Estimated by a model fitted to DFT

{"compound": "4H-silicon carbide", "system": "(Te_Si–B_C) defect complex", "method": "estimated HSE06", "binding energy of the complex (B_C (q = -1) + Te_Si (q = +2) ⇌ (B_C-Te_Si) (q = +1), positive if bound) [eV]": 1.87}
{"compound": "β-gallium oxide", "system": "(Cᵢ–Ta_Ga) defect complex", "method": "ML-predicted HSE06", "binding energy of the complex (Ta_Ga (q = +1) + Cᵢ (q = +1) ⇌ (Ta_Ga-Cᵢ) (q = +2), positive if bound) [eV]": 0.21}